Rough figures, taken from calculations and perturbed at random.

If you need the valence band offset Ev(Zn0.625Cd0.375Te) − Ev(Hg0.125Mg0.875Se0.4375Te0.5625) for the ZnCdTe (Zn content 62.5%)–Hg0.125Mg0.875Se0.4375Te0.5625 heterointerface (substrate: GaSb(001)), approximate HSE06 with spin–orbit coupling gives about 0.79 eV.
For Sn-doped Cu at 650 K, approximate r2SCAN meta-GGA gives the lowest site segregation energy ΔE_seg as -1.12 eV.
The approximate HSE06 with spin–orbit coupling result for the valence band offset Ev(InAs0.4375P0.5625) − Ev(InP) of InAs0.4375P0.5625/InP on InP(001) is 0.18 eV.
In the approximate r2SCAN meta-GGA description of interfacial Zn occupying Al or Ga lattice sites in the AlN/GaN(0001) heterostructure (2.85 × 10¹⁴ atoms per square centimeter), the partitioning energy (bulk AlN minus bulk GaN) is about 0.16 eV.
For the F_O–Hf_Al center in rhombohedral LaAlO3 (R-3c, No. 167), the approximate HSE06 hybrid DFT binding energy Eb (isolated defects minus complex) for neutral pair from neutral constituents is about -0.2 eV.
Approximate r2SCAN meta-GGA | a crystalline Nb3MoN4 gate on a-HfSiO4, with 7 interfacial O atoms per nm² (remark: a learned potential made the glass) | work per unit area to separate the interface without relaxation | 2.09 J/m2
Approximate HSE06 hybrid DFT puts the binding energy Eb (isolated defects minus complex) for N_O²⁺ + Ta_Hf⁺ → (N_O–Ta_Hf)³⁺ for the N_O–Ta_Hf center in monoclinic HfO2 at -0.21 eV.
For the Na_Zn–V_Zn center in ZnO (remark: the host may rearrange around Na_Zn–v_Zn(0); a level of Na_Zn may be missing), the approximate r2SCAN meta-GGA binding energy Eb (isolated defects minus complex) for Na_Zn⁻ + V_Zn⁺ → (Na_Zn–V_Zn)⁰ is about 0.22 eV.
